Estimated by a model fitted to DFT

orthorhombic YGe3(021)/cubic Au(111); ML-r2SCAN+rVV10; ideal work of separation (W_sep) 1.97 J/m2
I4/mmm WSi2(001) on I-42d CuPN2(101); ML-r2SCAN+rVV10 (remark: this method failed a lab check: work of separation); ideal work of separation (W_sep) 2.9 J/m2
rhombohedral InSe(0001)/rhombohedral CrI3(0001); ML-r2SCAN+rVV10; ideal work of separation (W_sep) 0.26 J/m2
tetragonal Ta2B(101)/orthorhombic CaNb2O4(010); ML-r2SCAN+rVV10 (remark: this method failed a lab check: work of separation); ideal work of separation (W_sep) 1.13 J/m2